Surrogate-model predictions.

RbNaNiP₂(010) surface in Cmcm by ML-r2SCAN -> E_vac − E_VBM 1.43 eV
a-Ge-Sb-S (41 at.% Sb and 16 at.% S, balance Ge) by ML-r2SCAN (remark: a learned potential made the glass) -> low-frequency dielectric constant 31.6
TlAlSiO₄ in R3c, temperature: 300 by ML-r2SCAN -> average lattice thermal conductivity κL at 300 K without isotope scattering (Boltzmann transport equation, r2SCAN) 1.41 W/m-K
gallium antimonide/Ga₀.₇₅Al₀.₂₅Sb heterojunction, pseudomorphic on CdS₀.₁₂₅Se₀.₈₇₅(110) by ML-HSE06 + SOC (remark: this method failed a lab check) -> VBM of GaSb relative to Al₀.₂₅Ga₀.₇₅Sb 0.11 eV
SbTe in P6₃/mmc, antimony vacancy hopping, path: the easiest by ML-r2SCAN on a learned potential's paths -> Em 0.99 eV
Mg₃ZnO₄ in Cm, point defect F_O, growth conditions giving the lowest defect formation energy by ML-r2SCAN with HSE06 band edges (remark: further charges may be stable) -> formation energy (EF = Eg/2) -0.13 eV
1L-MoTe₂ covered by yttrium hafnate by ML-r2SCAN with hybrid band edges (remark: a learned potential made the glass; this method failed a lab check) -> electron tunneling barrier 2.47 eV
La₂ScPd₉ in P4/mmm by ML-r2SCAN -> enthalpy of formation -0.81 eV per atom